Estimates, from a fitted model

Columns: ML-estimated band gap [eV]; ML-estimated bulk modulus [GPa]; ML-estimated characteristic Debye temperature [K]; ML-estimated formation energy [eV/atom]; ML-estimated volume per atom [Å³]
Eu3PS4Cl 2.01 43.1 242 -1.91 24.4
Zn2Cu6Ni3Sn3Te14 0.56 51 208 -0.25 26.4
HfNCl0.595O0.105 3.47 107 312 -2.13 15.67
AgCd2InSe4 (silver cadmium indium selenide) 1.14 47.6 176 -0.58 27.7
RbCaNb3O9 (rubidium calcium niobium oxide) 3.65 80 405 -2.93 14.66
Sr2ZnO2Hg2S2 1.97 62 224 -1.62 19.46
Sr2MnReO6 0.71 154 398 -2.52 12.68
Sr2MnGe2Se6O 2.41 40.8 208 -1.29 26.1